# Learned estimates of DFT results for known or invented materials

Crystal  Symmetry  System  Functional  WF [eV]
Fe₈Si  C2/m, No. 12  (201̄) slab  ML-r2SCAN  4.06
SbSc₅Te₄  Immm, No. 71  (105) slab  ML-r2SCAN+rVV10  3.34
LuAu₂Si₂  P4/nmm, No. 129  (100) slab  ML-r2SCAN  4.47
Ce₂Rh₂Pd₄B  P4/mmm, No. 123  (112) slab  ML-r2SCAN  3.72
La₃Ag₃Zn  C2/m, No. 12  (100) slab  ML-r2SCAN  2.85
Ca₃Pd₈Ga  R3m, No. 160  (022̄1) slab  ML-r2SCAN+rVV10  3.74
Tb₅Zr₂Sc₃Si₅  I222, No. 23  (011) slab  ML-r2SCAN  3.24
Hf₂Ru₃  Fdd2, No. 43  (100) slab  ML-r2SCAN  3.95